GeMn2Se4 (Fdd2) was studied in ML-r2SCAN shifted to the HSE06 gap, where its refractive index at 589 nm for light polarized along c equals 3.01.

I6VZr (P-31m) was studied in ML-r2SCAN+U+rVV10 shifted to the HSE06 gap, where its refractive index at 589 nm for light polarized along c equals 2.89.

Within ML-r2SCAN shifted to the HSE06 gap, KBrF6 (potassium hexafluorobromate) (R-3m) is found to have a refractive index at 589 nm for light polarized along c of 1.76.

Ag2B2O2SSe (P4mm) was studied in ML-r2SCAN shifted to the HSE06 gap + SOC, where its refractive index at 589 nm for light polarized along c equals 2.60.